ML estimates for real and hypothetical materials (not calculations).

[ML-HSE06] C20H14O4(010) slab [No. 2], from the bulk band edges: ionisation energy = 5.68 eV
[ML-HSE06] Cd2ZnSe3(031) slab [No. 44], from the bulk band edges: ionisation energy = 6.23 eV
[ML-r2SCAN+rVV10] Ba5Sn2P6(041) slab [No. 55], from the bulk band edges: ionisation energy = 2.89 eV
[ML-r2SCAN+rVV10] PtO2(001) slab [No. 61], from the bulk band edges: ionisation energy = 7.54 eV
[ML-HSE06] Mg7AlCd7SbTe17(112) slab [No. 115], from the bulk band edges: ionisation energy = 5.28 eV
[ML-r²SCAN] LiLa2FeO6 [R-3], (10-11) surface, from the bulk band edges: ionisation energy = 4.80 eV
[ML-r²SCAN] Cs3LiSn4(111) slab [No. 63], from the bulk band edges: ionisation energy = 2.51 eV
[ML-HSE06] RbAlTe2(102) slab [No. 122], from the bulk band edges: ionisation energy = 5.29 eV
[ML-r²SCAN] AgZnPO4(001) slab [No. 61], from the bulk band edges: ionisation energy = 6.70 eV
[ML-HSE06] BaVO2(TaO4) [No. 14], (10-2) slab, from the bulk band edges: ionisation energy = 8.20 eV
[ML-r²SCAN] TbInSiO5(010) slab [No. 18], from the bulk band edges (remark: 4f levels left out): ionisation energy = 7.93 eV
[ML-HSE06] AuScGeS3(110) slab [No. 63], from the bulk band edges: ionisation energy = 5.36 eV
[ML-HSE06] NaLaNiWO6 [P21/m], (101) surface, from the bulk band edges: ionisation energy = 6.14 eV
[ML-HSE06] Rb2Ag2HfTe4(113) slab [No. 132], from the bulk band edges: ionisation energy = 4.67 eV
[ML-HSE06] SrMgO2 [Pnma], (101) surface, from the bulk band edges: ionisation energy = 4.79 eV
[ML-HSE06] CoFeO(AsO4) [Pnma], (001) surface, from the bulk band edges: ionisation energy = 7.24 eV
[ML-HSE06] BaCuOF(100) slab [No. 129], from the bulk band edges: ionisation energy = 3.51 eV
[ML-r2SCAN+rVV10] Sr3MgTe4(102) slab [No. 121], from the bulk band edges: ionisation energy = 4.91 eV
[ML-r2SCAN+rVV10] LaYSiS5(210) slab [No. 14], from the bulk band edges: ionisation energy = 6.23 eV
[ML-HSE06] SmLuO3(001) slab [No. 62], from the bulk band edges (remark: 4f levels left out): ionisation energy = 6.09 eV
[ML-r²SCAN] Sn2VO5(33-1) slab [No. 15], from the bulk band edges: ionisation energy = 4.80 eV
[ML-r²SCAN] Ca2GaNbO6(110) slab [No. 40], from the bulk band edges: ionisation energy = 6.33 eV
[ML-r²SCAN] ZnSe(10-10) slab [No. 186], from the bulk band edges: ionisation energy = 6.02 eV
[ML-HSE06] Ca2GeAs4(101) slab [No. 62], from the bulk band edges: ionisation energy = 4.10 eV
[ML-r2SCAN+rVV10] C6H4Cl3CsN2O3(010) slab [No. 11], from the bulk band edges: ionisation energy = 5.77 eV
[ML-r2SCAN+rVV10] Bi6SnTe10(0001) slab [No. 166], from the bulk band edges: ionisation energy = 5.12 eV
[ML-r²SCAN] Ca4HfN4(10-2) slab [No. 2], from the bulk band edges: ionisation energy = 2.61 eV
[ML-r²SCAN] ReAl2Sn(010) slab [No. 14], from the bulk band edges: ionisation energy = 4.62 eV
[ML-r2SCAN+rVV10] Ge2SeO(010) slab [No. 26], from the bulk band edges: ionisation energy = 4.97 eV
[ML-HSE06] SrHfF6(010) slab [No. 2], from the bulk band edges: ionisation energy = 10.72 eV
[ML-r²SCAN] Be4ZnO5 [C2/m], (31-2) surface, from the bulk band edges: ionisation energy = 6.33 eV
[ML-HSE06] CdPdF4(001) slab [No. 140], from the bulk band edges: ionisation energy = 8.30 eV